| Formula | Symmetry | System | Method | Remark | Result |
|---|---|---|---|---|---|
| monoclinic LiCoSiO₄ | C2, monoclinic | - | ML-r²SCAN+U | - | me* 11.3 mₑ |
| CdGeAs₂(100)/ZnTe(110) interface | - | - | ML-r²SCAN+rVV10 with HSE06 band edges | - | VBO (CdGeAs₂ − ZnTe) 0.30 eV |
| SnB6S | P63/mcm | Sn vacancy | ML-r²SCAN with HSE06 band edges | further charges may be stable | E(0/-1) - E_VBM 0.53 eV |
| β-Ga₀.₅Al₁.₅O₃/β-Ga₁.₂₅Al₀.₇₅O₃ heterostructure grown on β-Al₀.₅In₀.₂₅Ga₁.₂₅O₃(001) | - | - | an ML model of a dielectric-dependent hybrid + SOC | this method failed a lab check | VBO (β-Al₁.₅Ga₀.₅O₃ − β-Al₀.₇₅Ga₁.₂₅O₃) -0.22 eV |